| crystal | space group | case | method | remark | result |
|---|---|---|---|---|---|
| Ag₂Zn₂BaRbSb₄ | I4/mmm, no. 139 | - | ML-r²SCAN+rVV10 | - | formation energy -0.42 eV per atom |
| Im-3 IrP3(100) on Fd-3m Ge(100), fit 3 | - | - | ML-r²SCAN+rVV10 with HSE06 band edges | - | valence offset (film less substrate) 0.43 eV |
| AlN (112̄0) covered by CoAl (110) | - | - | ML-r²SCAN+rVV10 | this method failed a lab check | work of separation 2.12 J/m² |
| K2Rb6Ti6Se21S7 | C2/c | S vacancy, in the growth that favours it most | ML-r²SCAN+rVV10 with HSE06 band edges | further charges may be stable | formation energy with Fermi level in mid gap 0.58 eV |